A fitted model's guesses for real and hypothetical materials

When HfTiN2 (R-3m) is calculated with ML-GGA-PBEsol, the ρ(300 K) is 16.8 μΩ·cm.
When a-SiO2/(La,Zr)O_x/a-HfO2 (interlayer with La:Zr = 50:50 and 10.9×10¹⁴ cations cm⁻²) is calculated with ML-r²SCAN (remark: a learned potential made the glass; this method failed a lab check; the HfO2 is largely crystalline), the ΔVt is -0.400 V.